Machine-learning estimates for real and hypothetical materials.

orthorhombic ZnBaSe2 in Pca21, orthorhombic
functional: ML-r²SCAN+rVV10
predicted band gap: 2.0 eV

Ag2InAlO4 in P-3m1
functional: ML-r2SCAN
mean lattice thermal conductivity with one isotope of each element at 300 K by the Boltzmann equation in r2SCAN: 15 W/(m K)